formula  space group  case  functional  remark  result
Zr4SiC2  Cmcm  (1 3 0) face  ML-r2SCAN  -  adsorption energy of H2O by r2SCAN -1.35 eV
glassy AlLaYZrOx (Al:La:Y:Zr = 47:22:21:10)  -  -  ML-r²SCAN+rVV10  a learned potential made the glass  density 4.68 g/cm³
NbPdS3  Pmma  -  ML-r²SCAN, quasi-harmonic to first order  -  mean linear thermal expansion at 300 K by r2SCAN 10.9 10⁻⁶/K
ZnWO3F2  Cmcm  -  ML-r2SCAN  -  mean electron mass 1.65 m_e
Cd2CoCl6  P-31m  (0001) face  ML-r²SCAN+rVV10  -  surface energy 0.12 J/m2
WO(As2O7)  C2/m  W-site Fe  ML-r²SCAN+rVV10 with HSE06 band edges  further charges may be stable  transition level above valence band (0/-1) 1.72 eV
PrZn3  P6_3/mmc  Zn_Pr–Pr_Zn double antisite, charge: 0  ML-r2SCAN  -  energy to exchange two nearby atoms 2.17 eV
BaPd4Ir8  I4/mmm  -  ML-r2SCAN  -  energy of formation 0.01 eV/atom
ZnSiAsP  I2_12_12_1  -  an ML model of an optimally tuned hybrid with spin-orbit coupling  -  estimated band gap 1.86 eV
film of Ti2In5 on β-Ga2O3 (100)  -  -  ML-r2SCAN  -  interface energy -0.72 J/m²
film of ZrMo2 on β-Ga2O3 (-201)  -  -  ML-r2SCAN  -  interface energy -2.85 J/m²
film of V3Sb on AlN (0001)  -  -  ML-r²SCAN with HSE06 band edges  this method failed a lab check  electron barrier 2.23 eV
AgSbOF2  P2_1/c  -  ML-r2SCAN  -  mean electron mass 1.16 m_e
film of ZrRu on InAlAs2 (110)  -  -  ML-r2SCAN  -  interface energy 0.65 J/m²
In7Ga24SiPt32  P-43m  -  ML-r²SCANh  -  estimated band gap 0.00 eV
Ag (111)/ML GeSe junction  -  -  ML-r²SCAN+rVV10 with HSE06 band edges  this method failed a lab check  electron barrier 0.84 eV
In0.625Al0.375As0.6875P0.3125–InAs1−xPx (x = 0.3125) heterointerface (substrate: GaAs(110))  -  -  ML-HSE06 with spin–orbit coupling  this method failed a lab check  hole barrier from the first layer into the second -0.33 eV
tetragonal BaTiO3 (210) covered by MnGa (001)  -  -  ML-r²SCAN+rVV10 with HSE06 band edges  this method failed a lab check  electron barrier 0.13 eV
rhodium (Rh)  -  isolated Mn impurity  ML-r2SCAN  -  heat of solution from its element -0.84 eV
SnGaBi2  I-42d  (1 0 2) face  ML-r²SCAN+rVV10  -  work function 4.27 eV
melt-quenched amorphous Fe–Zr–Sr (75 at.% Fe, 20 at.% Zr and 5 at.% Sr)  -  -  ML-r2SCAN  a learned potential made the glass; the modulus is about 15% above a fully relaxed glass's  Young's modulus 96 GPa
glassy Ga–Sb–Se (29 at.% Ga, 10 at.% Sb and 61 at.% Se)  -  -  ML-r2SCAN  a learned potential made the glass  static dielectric constant 15.1
Hf2NiGa3  Cm  (2 0 -1) face  ML-RPBE  -  adsorption energy of O by RPBE -1.75 eV
Zr3Sb  I-4  -  ML-r2SCAN  -  shear modulus 51 GPa
C6H8N2NiO4S  Cmcm  -  ML-r²SCAN+rVV10  -  hole mass 4.1 m_e
InSbSe  Pm  N on Se's site  ML-r²SCAN+rVV10 with HSE06 band edges  further charges may be stable  transition level above valence band (0/-1) 0.24 eV
ZrB2 on Si(111)  -  -  ML-r²SCAN with HSE06 band edges  this method failed a lab check  electron barrier 0.41 eV
β-AlxIn1−xGaO3 (x = 0.75)–β-Al1.25In0.5Ga0.25O3 heterointerface (substrate: β-Al0.25Ga1.75O3(010))  -  -  an ML model of a dielectric-dependent hybrid with spin–orbit coupling  this method failed a lab check  hole barrier from the first layer into the second 0.16 eV
BaPt2GaGe  I4mm  (112) surface  ML-r2SCAN  -  work function 3.40 eV
WS2 (0001)/ZnO (10-10)  -  -  ML-r²SCAN+rVV10 with HSE06 band edges  -  valence offset (film less substrate) 1.10 eV
MoFeSe4  C2/m  -  ML-r2SCAN  -  energy of formation -0.43 eV/atom
ZnAs2Si  P4/mmm  (3 1 1) face  ML-r²SCAN+rVV10  -  surface energy 0.44 J/m2